Estimated by a model fitted to DFT

When R-3m RbYS2(11-20) on R-3m KDyS2(0001) is calculated with ML-predicted r2SCAN+rVV10, the work of separation is 0.4 J/m². When Ga2O3(100) (β-gallia structure) covered by Cr(110) is calculated with ML-predicted r2SCAN+rVV10 (remark: this method failed a lab check: a work of adhesion's change between two substrates), the work of separation is 1.4 J/m². We ran ML-predicted r2SCAN+rVV10 on P6/mmm AlB2(10-11) on R-3m CaGa2As2(11-20) (remark: this method failed a lab check: work of separation) and found that its work of separation is 1.2 J/m². When rhombohedral Bi(01-12) covered by hexagonal MoC(11-20) is calculated with ML-predicted r2SCAN+rVV10, the work of separation is 1.9 J/m². We ran ML-predicted r2SCAN+rVV10 on full-Heusler Co2FeAl(111) covered by orthorhombic Zr2Se(100) and found that its work of separation is 2.8 J/m². When cubic YPt3(110) covered by tetragonal Mo2B(001) is calculated with ML-predicted r2SCAN+rVV10, the work of separation is 5 J/m². When hexagonal HfB2(10-11) covered by monoclinic Ni3Sn4(100) is calculated with ML-predicted r2SCAN+rVV10, the work of separation is 3.2 J/m². When NiGe(011) (MnP type) covered by TiN(001) is calculated with ML-predicted r2SCAN+rVV10 (remark: this method has passed no lab check, and failed one on pairs that react), the work of separation is 1.5 J/m². We ran ML-predicted r2SCAN+rVV10 on rhombohedral InF3(01-12) covered by tetragonal TiAl(101) (remark: this method failed a lab check: work of separation) and found that its work of separation is 2 J/m². When tetragonal CaMoO4(001) covered by cubic Li2Se(111) is calculated with ML-predicted r2SCAN+rVV10, the work of separation is 0.6 J/m². When NiAs-type RhTe(10-10) covered by hexagonal LaZn5(10-10) is calculated with ML-predicted r2SCAN+rVV10, the work of separation is 2.2 J/m². We ran ML-predicted r2SCAN+rVV10 on trigonal HfTe2(0001) covered by orthorhombic Cu3Ge(001) and found that its work of separation is 0.8 J/m². When rhombohedral LaAlO3(10-14) covered by orthorhombic NiSi(001) is calculated with ML-predicted r2SCAN+rVV10 (remark: this method failed a lab check: work of separation), the work of separation is 1.6 J/m². We ran ML-predicted r2SCAN+rVV10 on tetragonal Si3Ge(110) [diamond structure (100)] covered by B2 LiTl(100) (remark: this method failed a lab check: work of separation) and found that its work of separation is 1.6 J/m². We ran ML-predicted r2SCAN+rVV10 on P-6m2 MoC(10-10) on P63/mmc Ti2AlN(0001) and found that its work of separation is 6.5 J/m². We ran ML-predicted r2SCAN+rVV10 on monoclinic LaNbO4(010) covered by CuAu-I-type MnPt(110) (remark: this method failed a lab check: work of separation) and found that its work of separation is 1.3 J/m².